Machine-learning estimates, not calculations

According to ML-predicted r²SCAN+rVV10, a tetragonal NiF2(101)/tetragonal InPS4(100) junction has an ideal work of separation of 0.3 J/m².
At the ML-predicted r²SCAN+rVV10 level, a cubic MgTe2(110)/orthorhombic BaZnF4(010) junction shows an ideal work of separation of 0.4 J/m².